Neither calculated nor measured, every value below is a machine-learned model's estimate of what the named method would find. Some random noise has been added.

When the Ru (0001)/CaF2 (111) stack with H at 0.92 monolayer coverage between the layers (remark: this method failed a lab check: a work of adhesion's change between two substrates) is treated with estimated r²SCAN+rVV10, the work of separation (relaxed, with the impurity staying on whichever surface gives the lower energy) is about 0.4 J/m2.
In estimated hybrid DFT (HSE06), the pair binding energy (neutral pair from neutral constituents, energy released on pairing) associated with the complex formed by interstitial tantalum and a silicon atom occupying an oxygen lattice site in rutile SnO<sub>2</sub> (P4<sub>2</sub>/mnm) is -0.7 eV.
System: an overlayer of Ag (001) on Sr-terminated SrHfO3 (010) with Si at 7.5 atoms per nm² at the buried interface (remark: not checked against measurements); functional: estimated DFT (r2SCAN); relaxed work of adhesion: 1.0 J/m2.
When a single Ge atom replacing Si where Ir2Si meets Si (110) (remark: an idealized interface) is treated with estimated DFT (r2SCAN), the bulk-to-interface transfer energy (dopant energy at the best interface site minus that in the semiconductor) is -0.03 eV.
At the estimated DFT (r2SCAN) level, the interfacial segregation energy (energy at the preferred interface site, taking the semiconductor interior as zero) for an extra F atom between lattice sites at the interface of SiGe (100) with an overlayer of a-ScTaO4 (remark: an idealized interface; a learned potential made the glass) is about -1.1 eV.
Estimated DFT (r2SCAN) work of adhesion (energy per area to part the interface into relaxed surfaces, leaving the impurity where the energy is lower) for the Cu (111)-on-Hf-terminated HfB2 (0001) interface carrying 1.0e15 Mn atoms per square centimetre (remark: not checked against measurements): 3.2 J/m2.
The short answer is that the estimated r²SCAN+rVV10 relaxed work of adhesion for an interface holding 1/3 ML of Cr between Pt (111) and YF3 (010) (remark: this method failed a lab check: a work of adhesion's change between two substrates) is about 0.6 J/m2.
Within the estimated hybrid DFT (HSE06) approximation, the E_b for neutral defects (energy cost of separating the pair) for the complex formed by a Na atom occupying a Si lattice site and an interstitial Ru atom in zinc-blende SiGe (F-43m, alloy in an ordered configuration) takes the value 2.1 eV.
Going by estimated hybrid DFT (HSE06), the vacancy-dopant cluster binding energy (amount by which the neutral cluster lies below all its isolated neutral parts) for a dopant-vacancy complex of composition ZnP2V in diamond-cubic germanium should be about 3.5 eV.
The table lists the estimated r²SCAN+rVV10 relaxed interfacial work of separation for the Ni (001)/TiN (001) stack with C at a dose of 1.4e15 cm^-2 between the layers (remark: this method has passed no lab check, and failed one on pairs that react) as 0.4 J/m2.
At the estimated DFT (r2SCAN) level, the work of separation (relaxed, with the impurity staying on whichever surface gives the lower energy) for the Pt (111)-on-SrF2 (110) interface carrying O at a dose of 5.7e14 cm^-2 (remark: not checked against measurements) is 0.3 J/m2.
Here the dopant segregation energy for substitutional Sb at the Ge (100) face beneath a layer of a-Zr0.8Sc0.2O1.9 (remark: an idealized interface; a learned potential made the glass) is given by estimated DFT (r2SCAN) as -0.5 eV.
For Rh (111) in contact with LiF (110) across an interface containing 9.0e14 atoms/cm² of F (remark: not checked against measurements), the relaxed separation work expected from estimated DFT (r2SCAN) is 0.82 J/m2.
The binding energy (positive if they attract) (between neutral defects) for the Ta$_{i}$–Sc$_{Hf}$ pair in orthorhombic HfO$_2$ (Pca2$_1$, orthorhombic), according to estimated hybrid DFT (HSE06), is 4.93 eV.
Within the estimated DFT (r2SCAN) approximation, the segregation energy (dopant energy at the best interface site minus that inside the semiconductor) for the Co interstitial at the junction of a-Zr0.7La0.3O1.85 and Si (100) (remark: an idealized interface; a learned potential made the glass) takes the value 0.15 eV.
In the case of a Sb dopant on a C site neighboring a vanadium dopant on a Si site in 3C-CSi (F-43m, no. 216), the association energy for neutral defects (energy released on pairing) from estimated hybrid DFT (HSE06) is 0.9 eV.
